| Compound | Symmetry | Method | Static dielectric constant ε0 |
|---|---|---|---|
| Rb3Sc3WF18 | I4/mcm | ML-r²SCAN | 8.1 |
| CsTlTe2 | I4/mcm | ML-r2SCAN and r2SCAN+rVV10 | 11.8 |
| Cd3In2Ge3O12 | P1 | ML-r2SCANh | 12.7 |
| InSiS3 | C2/m | ML-r2SCAN+rVV10 and HSE06 | 13.6 |
| Ba(VO)2(SiO4)2 | Fdd2 | ML-r2SCAN+U and HSE06 | 10.1 |
| RbNbB2O6 | Pna21 | ML-r²SCAN | 10.3 |
| NdHo3S6 | P21/m | ML-r²SCAN | 15.4 |
| lutetium oxysulfide | P-3m1 | ML-r²SCAN | 13.1 |
| BaGaSi2Mo2O12 | P-1 | ML-r2SCAN+U and HSE06 | 13.7 |
| Sr11PbV24O72 | Pm | ML-r2SCANh | 13.3 |
| RbK2GaAs2 | Ibam | ML-r2SCAN and r2SCAN+rVV10 | 11.9 |
| Eu3Ga5O12 | Ia-3d | ML-r²SCAN | 12.9 |